Approximate values: calculated results with some random noise added.

For a system consisting of ruthenium containing dissolved magnesium at 550 kelvin, the approximate r²SCAN segregation energy at the deepest site is about -0.6 eV.
With approximate r2SCAN+rVV10 with HSE06 band edges, the hole barrier from the lower sheet into the upper for a MoSeS/ZrSe2 heterobilayer (remark: this method failed a lab check: barrier for holes) is about 0.5 eV.
With exchange and correlation described by approximate r²SCAN, the lowest energy found relative to the nearest pair (charge -2, 6.13 Å apart) for a Be–Be defect pair (Be_Ga–Be_Ga) in cubic gallium(III) antimonide is 0.1 eV.
Here the activation energy of diffusion for vacancy-mediated In diffusion on the Nb sublattice in bcc columbium is given by approximate r²SCAN as about 2.43 eV.
The value we adopt for the approximate r2SCAN+rVV10 with HSE06 band edges electron barrier from the lower sheet into the upper of PtSTe on ZrSeS (remark: unreliable, as it has next to no gap) is about 0.9 eV.
